Estimates, from a fitted model

Hint: RbZr0.7W1.3O6 has an ML-estimated band gap of 3.18 eV.
Hint: Ge0.07Sn0.93S has an ML-estimated band gap of 1.08 eV.